Estimates, from a fitted model

For each compound: ML-estimated thermal conductivity [W/(m K)]; ML-estimated volume per atom [Å³]; ML-estimated formation enthalpy [eV/atom]; ML-estimated highest zone-centre phonon frequency [cm⁻¹]
LiSc$_2$CrS$_5$: 2.00, 18.52, -1.70, 390
Ba4Co2AgICl12: 0.63, 27.2, -2.07, 300
TiH$_5$Zr$_5$Cl$_3$: 9.2, 14.20, -1.00, 1100
Y$_3$In$_3$As$_3$Ru$_4$: 5.1, 19.03, -0.70, 270
GePbSe$_2$: 0.69, 26.1, -0.41, 210
Ba2TeAs2: 1.03, 33.6, -1.33, 210
K3YSi2O7: 2.10, 15.37, -3.02, 990
Ag$_3$NbS$_{3.72}$Se$_{0.28}$: 0.72, 24.8, -0.52, 430